| formula | space group | system | theory | remark | result |
|---|---|---|---|---|---|
| NaLiBr2 | R-3m | Mg on Li's site | an ML model of the study of a defect (r2SCAN, against HSE06's band edges, with one trapped carrier's self-interaction removed) | further charges may be stable | E_f(defect) at E_F = (E_V + E_C)/2 for the most favorable chemical potentials -0.64 eV |
| PbUO4 (lead uranate) | No. 57 | Al substituting for U, growth conditions most conducive to defect formation | ML-r2SCAN with HSE06 band edges | further charges may be stable | formation energy ΔE_f with the Fermi level at the center of the bandgap 1.95 eV |
| BiBaVO5 | No. 14 | La substituting for Ba, growth conditions most conducive to defect formation | ML-r2SCAN with HSE06 band edges | further charges may be stable | formation energy ΔE_f with the Fermi level at the center of the bandgap -0.43 eV |
| MgCO3 | C2/c | Li on Mg's site, in the growth that favours it most | ML-r2SCAN with HSE06 band edges | further charges may be stable | formation energy ΔE_f with the Fermi level at the center of the bandgap -0.43 eV |
| As4S4 | P21/c | O on As's site | an ML model of the study of a defect (r2SCAN+rVV10, against HSE06's band edges) | further charges may be stable | E_f(defect) at E_F = (E_V + E_C)/2 for the most favorable chemical potentials 1.61 eV |
| GeP2 (germanium diphosphide) | No. 62 | vacant Ge site, growth conditions most conducive to defect formation | ML-r2SCAN with HSE06 band edges | further charges may be stable | formation energy ΔE_f with the Fermi level at the center of the bandgap 1.44 eV |
| MgGeN2 (magnesium germanium nitride) | No. 33 | Al substituting for Mg, growth conditions most conducive to defect formation | ML-r2SCAN with HSE06 band edges | further charges may be stable | formation energy ΔE_f with the Fermi level at the center of the bandgap 0.29 eV |
| Ba3V2O8 (barium orthovanadate) | No. 166 | N substituting for O, growth conditions most conducive to defect formation | ML-r2SCAN with HSE06 band edges | further charges may be stable | formation energy ΔE_f with the Fermi level at the center of the bandgap 1.89 eV |
| Zn8Se7S | F-43m | Al on Zn's site, in the growth that favours it most | ML-r2SCAN with HSE06 band edges | further charges may be stable | formation energy ΔE_f with the Fermi level at the center of the bandgap -0.25 eV |
| Cu2HfTe3 | No. 12 | Si substituting for Hf, growth conditions most conducive to defect formation | ML-r2SCAN with HSE06 band edges | further charges may be stable | formation energy ΔE_f with the Fermi level at the center of the bandgap 0.95 eV |
| Ca3ZrSi2O9 | No. 14 | P substituting for Si, growth conditions most conducive to defect formation | ML-r2SCAN with HSE06 band edges | further charges may be stable | formation energy ΔE_f with the Fermi level at the center of the bandgap -0.23 eV |
| LaGaSe3 | No. 62 | vacant Se site, growth conditions most conducive to defect formation | ML-r2SCAN with HSE06 band edges | further charges may be stable | formation energy ΔE_f with the Fermi level at the center of the bandgap 0.96 eV |
| Sc2PdB3C3Bi | No. 146 | Nb substituting for Pd | an ML model of the study of a defect (r2SCAN, against HSE06's band edges, with one trapped carrier's self-interaction removed) | further charges may be stable | E_f(defect) at E_F = (E_V + E_C)/2 for the most favorable chemical potentials 3.18 eV |
| InGaN2 | Pmc21 | interstitial H, in the growth that favours it most | ML-r2SCAN with HSE06 band edges | further charges may be stable | formation energy ΔE_f with the Fermi level at the center of the bandgap 0.62 eV |
| LaAs2 (lanthanum diarsenide) | No. 9 | Si substituting for As, growth conditions most conducive to defect formation | ML-r2SCAN with HSE06 band edges | further charges may be stable | formation energy ΔE_f with the Fermi level at the center of the bandgap 1.42 eV |
| CuAuB2Se4 | No. 82 | vacant B site, growth conditions most conducive to defect formation | ML-r2SCAN with HSE06 band edges | further charges may be stable | formation energy ΔE_f with the Fermi level at the center of the bandgap 0.08 eV |
| BaZr6O13 | No. 2 | Pb substituting for Zr | an ML model of the study of a defect (r2SCAN, against HSE06's band edges) | further charges may be stable | E_f(defect) at E_F = (E_V + E_C)/2 for the most favorable chemical potentials 1.14 eV |
| CuIn2PS2 | No. 119 | N substituting for S, growth conditions most conducive to defect formation | ML-r2SCAN with HSE06 band edges | further charges may be stable | formation energy ΔE_f with the Fermi level at the center of the bandgap 2.84 eV |
| Cd2Ge6Te7S | No. 139 | S self-interstitial, growth conditions most conducive to defect formation | ML-r2SCAN+rVV10 with HSE06 band edges | further charges may be stable | formation energy ΔE_f with the Fermi level at the center of the bandgap 1.39 eV |
| Y2ScN3 | No. 164 | Cu in an interstitial position | an ML model of the study of a defect (r2SCAN, against HSE06's band edges) | further charges may be stable | E_f(defect) at E_F = (E_V + E_C)/2 for the most favorable chemical potentials 2.94 eV |
| GdPaZr4O12 | No. 12 | Ta substituting for Zr, growth conditions most conducive to defect formation | ML-r2SCAN with HSE06 band edges | further charges may be stable | formation energy ΔE_f with the Fermi level at the center of the bandgap -1.15 eV |
| AgFe2AsS2 | No. 119 | antisite S on the As sublattice, growth conditions most conducive to defect formation | ML-r2SCAN+rVV10 with HSE06 band edges | further charges may be stable | formation energy ΔE_f with the Fermi level at the center of the bandgap 0.69 eV |
| Mg44Sn3GeAs32 | No. 164 | Co substituting for Sn, growth conditions most conducive to defect formation | ML-r2SCAN+rVV10 with HSE06 band edges | further charges may be stable | formation energy ΔE_f with the Fermi level at the center of the bandgap 1.52 eV |
| Rb2BaAuBO3 | No. 194 | Ni in an interstitial position | an ML model of the study of a defect (r2SCAN, against HSE06's band edges) | further charges may be stable | E_f(defect) at E_F = (E_V + E_C)/2 for the most favorable chemical potentials 2.29 eV |